Machine-learning estimates, not calculations

crystal  theory  ideal work of separation [J m-2]
P4/mmm TiAl(110) on I41/amd Sn(110)  ML-r2SCAN+rVV10  2.02